Calculated results with some random noise added

polar orthorhombic hafnium dioxide (Pca21), complex of O-site N and O-site N; approximate HSE06; E_bind (N_O^1- + N_O^1- ⇌ (N_O–N_O)^2-, > 0 is attractive): -0.45 eV
4H-silicon carbide (P63mc), complex of C-site Cl and F in an interstitial position; approximate HSE06; (2+/1+) CTL below the CBM: 0.84 eV